Estimates, from a fitted model

For each compound: ML-estimated atomic volume [Å³]; ML-estimated compression modulus [GPa]; ML-estimated formation enthalpy [eV per atom]; ML-estimated Debye temperature θ_D [K]; ML-estimated melting temperature [K]
monoclinic Pd₇Hg₃Ba₂N₁₄ (C2/m) | 15.09 80 0.13 249 1103
AuFeSmKF₉ | 14.92 46 -2.79 246 910
GdCsSe₂ | 32.8 37 -1.98 195 1696
DyInSb | 26.5 58 -0.79 202 1470
Fe₂NaCl₅ | 22.5 23 -1.39 220 799
Y₃CdKO₆ | 14.75 110 -3.15 415 2072
Br2O3F6 (P21/c) | 15.45 11 -0.77 180 236
Sn₄H₁₉Cs₁₉Hg₅.₂₅Cu₁.₇₅N₄Se₁₉ | 26.9 18 -0.66 134 719
Co₂Na₁₄Te₉ | 29.8 23 -0.91 190 988
monoclinic AgVAs₂S₆ (P2/c) | 20.7 28 -0.37 213 844
YH₆C₅S₇ | 15.99 14 -0.20 242 567
Cs9Na2DySb6Cl32 | 32.3 15 -1.69 158 837
Lu₀.₁Eu₀.₉VS₄ | 22.1 48 -1.38 242 1313
RbInO2 | 15.44 100 -1.82 358 1717
Ba₃Co₀.₈₅Fe₀.₁₅Ru₂O₈.₅ | 13.59 120 -2.15 340 1602
ZrS2Br12 (Fdd2) | 33.4 9 -0.57 119 417
Ga0.08Si0.92V4S8 | 17.30 90 -1.07 397 1626
Mo5Ni2 | 14.13 270 -0.03 444 1913
BrKNO₄S | 17.82 15 -0.99 203 497
Na2MnCuC6N6 | 16.03 32 -0.01 272 666
SrMnP2O7 (P21/c) | 12.75 64 -2.82 438 1354
SrH₄SeO₆ | 11.52 36 -1.47 316 732
Cr₁₂ScO₅ | 11.27 190 -1.02 543 1789
SnCl4 | 31.7 8 -1.07 135 290
ZrAl5Ni2 | 14.75 130 -0.64 559 1648
ZnK₂N₁₂ | 15.83 20 0.19 269 515
GaN₂ | 9.41 230 -0.08 701 1391
Cd₂Cs₃F₇ | 19.50 43 -2.72 239 1047
ZrCaLa₂O₆ | 14.58 130 -3.71 445 2632
MgPr2Si2 | 23.8 70 -0.73 350 1734
Rb₄Hf₃Te₁₂Ag₁₂S₂ | 30.0 24 -0.62 127 1097
cubic InAl₄Hf (F4̄3m) | 18.28 100 -0.26 354 1299